# Values estimated by a neural network for real and hypothetical materials

## amorphous Co0.53Zr0.1Si0.17B0.2
ML-r²SCAN results
remark: a learned potential made the glass
average coordination number: 11.6

## amorphous Fe0.69La0.19Nb0.12
ML-r²SCAN results
remark: a learned potential made the glass
average coordination number: 11.9

## amorphous Fe0.72Si0.1B0.18
ML-r²SCAN results
remark: a learned potential made the glass
average coordination number: 12.1

## amorphous Ge9Se34S57
ML-r2SCAN+rVV10 results
remark: a learned potential made the glass
average coordination number: 2.2

## amorphous Ge23Ti35Se42
ML-r2SCAN+rVV10 results
remark: a learned potential made the glass
average coordination number: 5.8

## amorphous Si–N (56 at.% Si and 44 at.% N, density 2.757 g/cm³)
ML-r2SCAN+rVV10 results
remark: a learned potential made the glass; the potential biases the coordination
average coordination number: 3.5

## amorphous Ge0.04Te0.67Se0.29
ML-r2SCAN+rVV10 results
remark: a learned potential made the glass
average coordination number: 2.2

## amorphous Mo0.21Se0.79
ML-r2SCAN+rVV10 results
remark: a learned potential made the glass
average coordination number: 3.3